Approximate values from a learned model for materials that may not exist (not simulated directly)

We ran ML-r2SCAN on tetragonal Au9TiPd2 (P4/mmm) and found that its L* (CIELAB colour) is 81.6.
When trigonal Mo15V3Mn10Zr2C10 (P3m1) is calculated with ML-r2SCAN, the L* (CIELAB colour) is 79.5.
When tetragonal Pt5GaAlLaCa (P4/mmm) is calculated with ML-r2SCAN, the L* (CIELAB colour) is 79.7.
We ran ML-r2SCAN on tetragonal La2Si3Zn4Ga (P-4m2) and found that its L* (CIELAB colour) is 79.8.
When tetragonal Ga4Cu3La2Si (P-4m2) is calculated with ML-r2SCAN, the L* (CIELAB colour) is 78.9.
We ran ML-r2SCAN on monoclinic GaAgCa2N (P21/m) and found that its L* (CIELAB colour) is 71.5.
We ran ML-r2SCAN on tetragonal Sn2RuNi (I4/mmm) and found that its L* (CIELAB colour) is 76.6.
We ran ML-r2SCAN on monoclinic Ag2YSe3 (C2/m) and found that its L* (CIELAB colour) is 48.6.
We ran ML-r2SCAN on Zr2Cr4Ga3N3 (C2/c) and found that its L* (CIELAB colour) is 77.0.
We ran ML-r2SCAN on cubic Cu4HfAs12 (Im-3) and found that its L* (CIELAB colour) is 79.6.
We ran ML-r2SCAN on Zn7In6 (R-3m) and found that its L* (CIELAB colour) is 95.3.
We ran ML-r2SCAN on hexagonal InSi2Pt8Rh2 (P63mc) and found that its L* (CIELAB colour) is 81.9.